Surrogate-model predictions

## Cu3Al(001)/RuAl(100) stack
estimated r²SCAN+rVV10 results
work of separation: 4.4 J/m2